If I recall correctly, Lu2Ir2Pd4B has an ML-estimated hardness of 9.3 GPa.